To the reader: each result here is what a machine-learned model estimates the named functional would give, not a calculation or measurement. Some random noise has been added.

Modelling RhSi on Si(110) with the Ge-on-Si substitution at the interface (remark: an idealized interface) with ML-estimated r2SCAN, one finds that the energy of segregation (dopant at the optimal interface site minus dopant in the semiconductor) is 0.0 eV.
Density functional theory with ML-estimated r2SCAN puts the solute segregation energy (energy with the dopant at its preferred interface site less that with it in the semiconductor) for the S_Si substitutional defect at an interface site in the Ni2Si/SiGe(001) stack (remark: an idealized interface) at about -1.9 eV.
System: an interstitial Zn atom at the buried interface of MnSi-covered SiGe(001) (remark: an idealized interface); functional: ML-estimated r2SCAN; interfacial segregation energy: -1.9 eV.
When the Zr2Si (relaxed from COD 2310931)/SiGe(110) heterointerface hosting Sb substituting for Si (remark: an idealized interface) is treated with ML-estimated r2SCAN, the segregation energy per atom (most stable interface position minus a position inside the semiconductor) is -1.20 eV.
System: Al on a host lattice site at the junction of TaNi3 (relaxed from COD 1522612) and Si(001) (remark: an idealized interface); functional: ML-estimated r2SCAN; interfacial dopant segregation energy: -1.01 eV.
Note on an interstitial N atom in the interfacial region of Sr5Ge3/Si(110) (remark: an idealized interface): segregation energy (final minus initial energy as the dopant leaves the semiconductor interior for the best interface site) with ML-estimated r2SCAN is about -2.85 eV.
The value we adopt for the ML-estimated r2SCAN dopant segregation energy (best interface site relative to the semiconductor interior, negative if the interface is preferred) of the O interstitial located at the Si(110)/YC2 boundary (remark: an idealized interface) is 0.1 eV.
The predicted best-site segregation energy (interface minus semiconductor interior) for a single As atom replacing Si at the interface that Si(001) forms with LaC2 (remark: an idealized interface), using ML-estimated r2SCAN, is -1.22 eV.
